Approximate values from a learned model (not calculations).

Compound	Space group	Method	Optical dielectric constant (real part, 633 nm)
LaAu₂In₅	Immm	ML-r2SCAN	-14